# A fitted model's guesses for materials that may not exist (not simulated directly)

SrZr(PO4)2 [P1, No. 1] by ML-HSE06 => clamped-ion dielectric permittivity ε(∞) 2.85
CaYSn3Pd5 [P6mm] by ML-HSE06 => estimated electronic band gap 0.00 eV
monolayer GeS/Ga (010) by ML-r2SCAN+rVV10 => unrelaxed separation energy per unit area 1.12 J m-2
AlW(TaO4)3 [P2_1/c, No. 14] by ML-HSE06 => estimated electronic band gap 3.87 eV